Surrogate-model predictions

Calculations on a defect pair of platinum on a lattice site and the vanadium interstitial in diamond cubic Si with ML-predicted hybrid DFT (HSE06) (remark: shallow levels aren't counted) yield a (0/+) level relative to the valence band maximum of 0.62 eV.
Calculations on a defect pair of a substitutional zinc impurity at the gallium site and the vanadium interstitial in monoclinic Ga$_{2}$O$_{3}$ with ML-estimated hybrid DFT (HSE06) yield an E$_{b}$ (Zn$_{Ga}$[-] + vanadium$_{i}$[3+] → (Zn$_{Ga}$-vanadium$_{i}$)[2+], positive if bound) of 1.75 eV.
Calculations on Nb on Ga's site next to Zn on Ga's site in wurtzite GaN (P63mc) with surrogate hybrid DFT (HSE06) (remark: shallow levels aren't counted) yield a (0/+) level relative to the valence band maximum of 2.55 eV.
With surrogate DFT (r2SCAN), we obtain for H migration by the interstitial mechanism in LiTaO3 (R3c) (rhombohedral, charge -1) a migration barrier of 0.76 eV.
With ML-hybrid DFT (HSE06), we obtain for migration of the As$_{O}$–Va$_{O}$ pair in monoclinic HfO$_{2}$ (singly negative) a migration barrier of 3.37 eV.
Calculations on W$_{i}$ diffusion in 3C-SiC (net charge +6) with ML-DFT (r2SCAN) yield a migration barrier of 3.7 eV.
Calculations on a Fe$_{Zr}$-Ti$_{Hf}$ pair in hafnium zirconium oxide (HfZrO$_{4}$) (No. 7) (an ordered alloy) with ML-estimated hybrid DFT (HSE06) yield an E$_{b}$ (Fermi level at the host's own trapped hole's level, positive if bound) of 0 eV.
Calculations on a vacancy of O next to interstitial C in monoclinic ZrO2 (P21/c) with estimated hybrid DFT (HSE06) yield an E$_{b}$ (Va$_{O}$[2+] + C$_{i}$[0] → (Va$_{O}$-C$_{i}$)[2+], positive if bound) of 1.57 eV.